Estimates for ideal, clean interfaces

## Sn(110)/CaPdF6(11-20)
ML-estimated r²SCAN+rVV10 results
remark: this method failed a lab check: work of separation
ideal work of separation: 2.32 J m⁻²

## Cu2SnTe3(101)/hexagonal Co(0001)
ML-estimated r²SCAN+rVV10 results
ideal work of separation: 1.74 J m⁻²

## TbHg(111)/YB2(10-11)
ML-estimated r²SCAN+rVV10 results
ideal work of separation: 2.33 J m⁻²

## P-3m1 Co2AlSi2(11-20) on P213 CoSi(100)
ML-estimated r²SCAN+rVV10 results
ideal work of separation: 3.2 J m⁻²

## Fm-3m Li2Te(111) on Pnma BaH2(001)
ML-estimated r²SCAN+rVV10 results
ideal work of separation: 0.62 J m⁻²

## SrSn(010)/MgB2(0001)
ML-estimated r²SCAN+rVV10 results
ideal work of separation: 1.95 J m⁻²

## ErAs(100)/Ti(10-10)
ML-estimated r²SCAN+rVV10 results
ideal work of separation: 2.5 J m⁻²

## SrAu2O4(110)/SrCO3(100)
ML-estimated r²SCAN+rVV10 results
ideal work of separation: 1.22 J m⁻²

## Pb(100)/Bi2OS2(001)
ML-estimated r²SCAN+rVV10 results
remark: this method failed a lab check: work of separation
ideal work of separation: 0.42 J m⁻²

## cubic La2O3(110)/BaMg2Bi2(10-11)
ML-estimated r²SCAN+rVV10 results
ideal work of separation: 1 J m⁻²

## Sr(0001)/BAs(111)B
ML-estimated r²SCAN+rVV10 results
remark: this method failed a lab check: work of separation
ideal work of separation: 2.12 J m⁻²

## Co2FeAl(110)/Cs2PtCl6(110)
ML-estimated r²SCAN+rVV10 results
remark: this method failed a lab check: work of separation
ideal work of separation: 0.74 J m⁻²